{"formula": "amorphous aluminum silicon magnesium titanium oxide (Si/(Al+Si+Mg+Ti) = 0.27, Mg/(Al+Si+Mg+Ti) = 0.21, Ti/(Al+Si+Mg+Ti) = 0.16)", "xc": "ML-DFT (r2SCAN)", "remark": "a learned potential made the glass", "estimated gap with tail states [eV]": 3.27}